Surrogate-model predictions

| formula | functional | work of interfacial separation [J/m2] |
|---|---|---|
| LiBr(100) [Fm-3m]/Ga2O3(100) [C2/m] interface | ML-predicted r2SCAN+rVV10 | 0.32 |
| PaN(111) [Fm-3m]/Pd16S7(110) [I-43m] interface | ML-predicted r2SCAN+rVV10 | 4.31 |
| P41212 Ti5Si4(001) on P4/mmm Ba2Nb5O9(001) | ML-predicted r2SCAN+rVV10 | 2.01 |
| TmAu(110) [Pm-3m]/CuAl2(101) [I4/mcm] interface | ML-predicted r2SCAN+rVV10 | 2.4 |